These calculated values have been blurred a little, so none is exact

| Formula | Symmetry | System | Method | Remark | Result |
|---|---|---|---|---|---|
| silicon | - | Bi_Si-Sn_Si pair | approximate HSE06 | - | binding energy (positive if they attract) (between neutral defects) 0.31 eV |
| 4H-SiC | - | Mg substitutional on Si next to a vanadium substitutional on Si | approximate HSE06 | - | association energy for neutral pair from neutral constituents (energy released on pairing) 1.39 eV |
| α-quartz SiO2 | - | first-neighbour pair formed by C at a site normally held by Si and the C-on-O substitution | approximate HSE06 | - | binding energy with pair and constituents neutral 2.15 eV |
| Ga2O3 | C2/m | Al substituting Ga and migrating via a Ga vacancy in the -3 charge state, β-phase | approximate r2SCAN | r2SCAN's barrier changed by -0.31 eV from the smaller supercell to the larger, so it may not be converged in the cell's size | rate-limiting migration barrier (along [0 1 0]) 2.04 eV |
| A-La2O3 | - | N on O's site next to Sr on La's site | approximate HSE06 | - | binding energy of the pair in charge state -2 -0.23 eV |
| monoclinic HfO2 | - | Si on the Hf sublattice next to In at a site normally held by Hf | approximate HSE06 | - | stabilization energy of the pair in In_Hf(-1) + Si_Hf(+1) → In_Hf–Si_Hf(0) 1.11 eV |
| HfZrO4 | Pc | nearest-neighbour pair of Ta occupying one Hf site and a single N atom replacing O, an ordered alloy | approximate HSE06 | some electrons of N_O–Ta_Hf(-4) may be the host's own; some electrons of Ta_Hf(-3) may be the host's own | energy released by the reaction N_O(-1) + Ta_Hf(-3) → N_O–Ta_Hf(-4) -0.02 eV |
| SnO | P4/nmm | indium migration by the interstitial mechanism, tetragonal, charge +1 | approximate r2SCAN | - | energy barrier for diffusion (excluding formation) (within the (0 0 1) plane) 0.37 eV |
| rhombohedral LaAlO3 | R-3c | vacant La site with one Si atom in place of a host Al atom as its nearest neighbour | approximate HSE06 | at or just beyond a band edge in HSE06 | energy of the -2/-4 transition above the valence band top 5.81 eV |
| zircon-type HfSiO4 | - | complex of a La atom occupying a Hf site and a N_O substitution | approximate HSE06 | La_Hf–N_O(+1) has rearranged away from the named sites; the host may rearrange around La_Hf–N_O(+1); the host may rearrange around La_Hf–N_O(+3) | +3/+1 level relative to the VBM 1.75 eV |
| wurtzite GaN | P63mc | calcium atom occupying a gallium site | approximate HSE06 | - | 0/-1 ionization level above the VBM 1.05 eV |
| w-AlN | - | arsenic on the nitrogen site | approximate HSE06 | As_N can rearrange into a lower defect | +1/0 thermodynamic level (from VBM) 1.31 eV |